Estimated by a model fitted to DFT

{"compound": "Fd3̄m LiGa(110) on a Pm3̄m PrMg(110) substrate", "method": "ML-estimated r2SCAN+rVV10", "ideal work of separation [J m⁻²]": 1.61}
{"compound": "C2/m Ni3Sn4(100) on Pmmn Cu3Al(021)", "method": "ML-estimated r2SCAN+rVV10", "ideal work of separation [J m⁻²]": 2.72}
{"compound": "Pm-3m Pd3Sn(111) on P63/mmc Ti2GaC(0001)", "method": "ML-estimated r2SCAN+rVV10", "ideal work of separation [J m⁻²]": 4.26}
{"compound": "P6₃/mmc Ti₂AlN(0001) on a Pm3̄m FeNi₃(110) substrate", "method": "ML-estimated r2SCAN+rVV10", "ideal work of separation [J m⁻²]": 5.17}
{"compound": "Fd3̄m Ge(110) on a R3̄m Ba₃V₂O₈(011̄2) substrate", "method": "ML-estimated r2SCAN+rVV10", "ideal work of separation [J m⁻²]": 0.77}
{"compound": "Pnma PdSi(111) on a Fm3̄m TiC(100) substrate", "method": "ML-estimated r2SCAN+rVV10", "ideal work of separation [J m⁻²]": 2.6}
{"compound": "Sc(0001)/ZrO₂(101) (tetragonal zirconia type)", "method": "ML-estimated r2SCAN+rVV10", "remark": "this method failed a lab check: a work of adhesion's change between two substrates", "ideal work of separation [J m⁻²]": 2.3}
{"compound": "Cu(111) on SrO(110) (rock salt structure)", "method": "ML-estimated r2SCAN+rVV10", "remark": "this method failed a lab check: a work of adhesion's change between two substrates", "ideal work of separation [J m⁻²]": 1.26}
{"compound": "P31c Ge₃N₄(101̄0) on a Fd3̄m ZnRh₂O₄(110) substrate", "method": "ML-estimated r2SCAN+rVV10", "ideal work of separation [J m⁻²]": 2.35}
{"compound": "R3̄m PtCoO₂(0001) on a P6₃/mmc Ti₃SiC₂(0001) substrate", "method": "ML-estimated r2SCAN+rVV10", "ideal work of separation [J m⁻²]": 7.42}
{"compound": "Nb(110)/In₂O₃(011̄2) (corundum type)", "method": "ML-estimated r2SCAN+rVV10", "remark": "this method failed a lab check: a work of adhesion's change between two substrates", "ideal work of separation [J m⁻²]": 3.37}
{"compound": "C2/c ZnSiO₃(110) on a Pnma Sr₂Ge(100) substrate", "method": "ML-estimated r2SCAN+rVV10", "ideal work of separation [J m⁻²]": 1.36}
{"compound": "P6₃/mmc Ti(0001) on an I4̄2d CaGeN₂(110) substrate", "method": "ML-estimated r2SCAN+rVV10", "remark": "this method failed a lab check: work of separation", "ideal work of separation [J m⁻²]": 3.13}
{"compound": "Fm3̄m Ag(110) on a Pm3̄m ZrRu(100) substrate", "method": "ML-estimated r2SCAN+rVV10", "ideal work of separation [J m⁻²]": 2.84}
{"compound": "Fm3̄m Ca(110) on a Cmcm YGe₃(021) substrate", "method": "ML-estimated r2SCAN+rVV10", "ideal work of separation [J m⁻²]": 2.01}
{"compound": "P3̄m1 CaMg₂N₂(101̄1) on an I4/mcm RbN₃(112) substrate", "method": "ML-estimated r2SCAN+rVV10", "ideal work of separation [J m⁻²]": 0.52}
{"compound": "Pnma HfSi(210) on a P4/nmm WO₃(001) substrate", "method": "ML-estimated r2SCAN+rVV10", "remark": "this method failed a lab check: work of separation", "ideal work of separation [J m⁻²]": 1.8}
{"compound": "C2/c V₂Se₉(110) on a Pnma SrZrO₃(010) substrate", "method": "ML-estimated r2SCAN+rVV10", "ideal work of separation [J m⁻²]": 0.5}
{"compound": "Pnma Pd₃B(001) on a P2₁/c Ca₃WO₆(010) substrate", "method": "ML-estimated r2SCAN+rVV10", "remark": "this method failed a lab check: work of separation", "ideal work of separation [J m⁻²]": 1.82}
{"compound": "Pm3̄m NbO(100) on an I4/mmm Pt₂Si(112) substrate", "method": "ML-estimated r2SCAN+rVV10", "ideal work of separation [J m⁻²]": 3.63}
{"compound": "Pm-3m TmMg(100) on Fm-3m LaMg3(111)", "method": "ML-estimated r2SCAN+rVV10", "ideal work of separation [J m⁻²]": 1.99}
{"compound": "I4/mmm WSi₂(001) on a Pm3̄m Ti₃AlC(100) substrate", "method": "ML-estimated r2SCAN+rVV10", "ideal work of separation [J m⁻²]": 3.64}
{"compound": "I4/mmm SrGa₄(103) on a R3̄m KErTe₂(101̄1) substrate", "method": "ML-estimated r2SCAN+rVV10", "remark": "this method failed a lab check: work of separation", "ideal work of separation [J m⁻²]": 0.71}
{"compound": "CuAu(101)/Si-terminated A15-structured Mo₃Si(110)", "method": "ML-estimated r2SCAN+rVV10", "remark": "this method has passed no lab check, and failed one on pairs that react", "ideal work of separation [J m⁻²]": 2.88}
{"compound": "Ag(001) on Ca-ended CaSnO3(010) (orthorhombic perovskite structure)", "method": "ML-estimated r2SCAN+rVV10", "remark": "this method failed a lab check: a work of adhesion's change between two substrates", "ideal work of separation [J m⁻²]": 0.75}
{"compound": "Pnma ZrPtGe(001) on Pm-3n V3Ge(111)", "method": "ML-estimated r2SCAN+rVV10", "ideal work of separation [J m⁻²]": 4.39}
{"compound": "Pm3̄m Cu₃Au(111) on a P3̄c1 Mg₄Nb₂O₉(0001) substrate", "method": "ML-estimated r2SCAN+rVV10", "remark": "this method failed a lab check: work of separation", "ideal work of separation [J m⁻²]": 0.77}
{"compound": "F4̄3m SiC(110) on a Pna2₁ LiB₃O₅(100) substrate", "method": "ML-estimated r2SCAN+rVV10", "ideal work of separation [J m⁻²]": 1.57}
{"compound": "Pm3̄m BaNbO₃(100) on a Cmcm ZrSi(111) substrate", "method": "ML-estimated r2SCAN+rVV10", "ideal work of separation [J m⁻²]": 1.85}
{"compound": "Cmcm ZrTe₅(021) on a P6̄m2 WC(101̄1) substrate", "method": "ML-estimated r2SCAN+rVV10", "ideal work of separation [J m⁻²]": 2}
{"compound": "P42/mnm MoO2(001) on Pm-3m LiTl(100)", "method": "ML-estimated r2SCAN+rVV10", "ideal work of separation [J m⁻²]": 1.86}
{"compound": "P6/mmm TiB₂(101̄1) on a P3̄m1 CaMg₂Sb₂(0001) substrate", "method": "ML-estimated r2SCAN+rVV10", "remark": "this method failed a lab check: work of separation", "ideal work of separation [J m⁻²]": 1.45}